ML estimates for materials that may not exist

ML-r2SCAN+rVV10 gives monoclinic Be4ZnIn3Ge6Sb3Te23 (C2/m, #12) a shear modulus of elasticity of 15.7 GPa.
ML-r2SCAN predicts that tetragonal SrEu2SnTe4 (I4_1md, #109) has a shear modulus of elasticity of 21.4 GPa.
ML-r2SCAN gives orthorhombic Sr3Zn4Ga12 (Immm, #71) a shear modulus of elasticity of 33.4 GPa.
ML-r2SCAN gives monoclinic Y3Sc7Pt4 (C2/m, #12) a shear modulus of elasticity of 22.8 GPa.
ML-r2SCAN+rVV10 predicts that cubic Na9Tl3P4 (Pm-3m, #221) has a shear modulus of elasticity of 20.5 GPa.
ML-r2SCAN gives tetragonal YSc4SbAs4 (I4/m, #87) a shear modulus of elasticity of 53 GPa.
ML-r2SCAN gives orthorhombic BaAg2SiSe2S2 (Fmm2, #42) a shear modulus of elasticity of 18.9 GPa.
ML-r2SCAN+rVV10 predicts that monoclinic Fe8Hg4TcSi3Te8Se8 (C2, #5) has a shear modulus of elasticity of 16.4 GPa.